Machine-learning estimates for known or invented materials.

With ML-r2SCAN+rVV10, we obtain for the barium strontium iron germanide Ba$_{2}$Sr$_{2}$Fe$_{2}$Ge$_{3}$ (space group Ama2) a ΔH$_{f}$ of -0.4 eV atom⁻¹. Calculations on the GaP–Ga$_{0.75}$In$_{0.25}$P heterointerface (substrate: GaAs(001)) with ML-HSE06 + spin-orbit coupling (remark: this method failed a lab check) yield an E$_{v}$(GaP) - E$_{v}$(In$_{0.25}$Ga$_{0.75}$P) of 0.1 eV. Calculations on F1 I1 N2 Sr4 (space group R$\bar{3}$m) with ML-r²SCAN yield a ΔH$_{f}$ of -1.7 eV atom⁻¹. Calculations on a film of Cu$_{3}$Au(111) on ScPO$_{4}$(100) (zircon type) with ML-r2SCAN+rVV10 with HSE06 band edges yield a φ$_{Bn}$ of 2.2 eV. Calculations on the (10$\bar{1}$4) surface of calcium praseodymium telluride CaPr$_{2}$Te$_{4}$ (space group R$\bar{3}$m) with ML-r2SCAN+rVV10 (remark: 4f levels left out) yield an E$_{vac}$ − E$_{VBM}$ of 5.1 eV. Calculations on SrCo$_{2}$Ga$_{3}$ intermetallic (space group Cc) with ML-r²SCAN yield an estimated E$_{gap}$ of 0.0 eV. Calculations on the neutral $\mathrm{Va_{Cu}}$ defect in copper molybdenum selenide Cu$_{2}$MoSe$_{4}$ (space group I$\bar{4}$2m) (copper-rich environment) with ML-r2SCAN+rVV10 yield an E$_{f}$ of 1.4 eV. Calculations on the $\mathrm{Sn_{Pt}}$ defect in barium tin platinum oxide BaSnPt$_{3}$O$_{9}$ (space group P$\bar{6}$c2) (at the chemical potential limit most favorable to the defect) with ML-r2SCAN with HSE06 band edges (remark: further charges may be stable) yield an energy of defect formation with the Fermi level at the gap centre of 0.2 eV. Calculations on ordered K$_{0.25}$Na$_{0.75}$Cl (space group Im$\bar{3}$m) with ML-r2SCAN+rVV10 (remark: without LO-TO splitting) yield a highest Γ-point phonon frequency of 208 1/cm. Calculations on the NaNbO$_{3}$–Pb$_{0.5}$Sr$_{0.5}$TiO$_{3}$ heterointerface (substrate: Ba$_{0.5}$Ca$_{0.5}$TiO$_{3}$(001)) with an ML model of a dielectric-dependent hybrid + spin-orbit coupling (remark: this method failed a lab check) yield an E$_{c}$(Sr$_{0.5}$Pb$_{0.5}$TiO$_{3}$) - E$_{c}$(NaNbO$_{3}$) of 0.3 eV. With ML-r2SCAN+rVV10, we obtain for monolayer h-BN/Re(0001) a work of separation without relaxation of 0.9 J m-2. With ML-r²SCAN, we obtain for Ge3 Li1 Na3 Sn1 Y4 (space group P31m) a ΔH$_{f}$ of -0.6 eV atom⁻¹. Calculations on the (10$\bar{1}$) surface of Tm$_{15}$Mg$_{7}$Ga$_{9}$Ag$_{5}$ intermetallic (space group Pm) with ML-r²SCAN yield a surface formation energy of 1.2 J m-2. With ML-r²SCAN, we obtain for the (01-11) surface of CaPt6B4 (space group P-3m1) a work function φ of 4.6 eV. Calculations on Al–Si–La–O–N glass (24.6 at.% Al, 14.4 at.% Si, 2.1 at.% La, 39.5 at.% O and 19.5 at.% N) with ML-HSE06 (remark: a learned potential made the glass) yield an estimated electronic gap counting tail states of 4.3 eV. With ML-r2SCAN+rVV10, we obtain for CuGaS$_{2}$(101) [I$\bar{4}$2d] on PbSe(110) [Fm$\bar{3}$m] (remark: this method failed a lab check) a W$_{sep}$ of 0.6 J m-2. With ML-r²SCAN, we obtain for As3 Si5 V4 (space group P4mm) a ΔH$_{f}$ of -0.4 eV atom⁻¹. Calculations on a dilute Ag solute in uranium (space group P6/mmm) with ML-r²SCAN yield an E$_{sol}$ relative to the pure solute element of 0.4 eV. With ML-r2SCAN+rVV10, we obtain for Ta–Hf–La–O–N glass (22.2 at.% Ta, 9.6 at.% Hf, 1.3 at.% La, 46.8 at.% O and 20 at.% N) (remark: a learned potential made the glass) a modulus of elasticity of 135 GPa. With ML-r²SCAN, we obtain for AuAg on amorphous ZrO2 (remark: a learned potential made the glass; this method failed a lab check) an effective metal work function of 4.3 eV. Calculations on a film of Cu$_{3}$Au(111) on ThO$_{2}$(111) (fluorite type) with ML-r2SCAN+rVV10 with HSE06 band edges yield a φ$_{Bn}$ of 2.7 eV. With ML-r2SCAN+rVV10, we obtain for a film of Zn(0001) on W-terminated WC(0001) (tungsten carbide type) (remark: this method failed a lab check) a W$_{sep}$ of 3.1 J m-2. Calculations on IrRh$_{3}$Pt$_{2}$ intermetallic (space group P4/mmm) with ML-r²SCAN yield a bulk modulus of 289 GPa. With ML-r²SCAN, we obtain for the scandium niobium gallium oxide Sc$_{3}$Nb$_{5}$Ga$_{2}$O$_{20}$ (space group P4$_{2}$/nmc) an estimated E$_{gap}$ of 2.8 eV.